Estimates, from a fitted model

# ML-estimated E_g^dir [eV]; ML-estimated formation enthalpy per atom [eV atom⁻¹]; ML-estimated thermal conductivity λ [W/m·K]; ML-estimated dielectric constant; ML-estimated melting point [K]
Ba3PrBr9: 5.61 -2.49 0.477 10.1 1100
Li4MoSe4: 1.82 -1.06 2.33 7.7 1000
SiS3: 3.53 -0.63 4.04 5.3 670
Ge0.76Sn0.24S: 1.45 -0.40 1.01 26.3 860
NiAl2S4: 1.82 -1.13 4.49 9.5 1500
SrTlS4As: 2.46 -0.85 0.76 15.3 910
KLiBr2 (Cmcm): 6.54 -1.93 1.34 6.7 820
K2CaNb2S6: 1.52 -1.54 1.24 13.3 1400